# Learned estimates of DFT results for real and hypothetical materials (not simulated directly)

formula  space group  method  CB spin splitting [meV]
Rb4Na8Sb4H3Br21  P-3m1, trigonal  ML-r2SCAN+SOC  0.0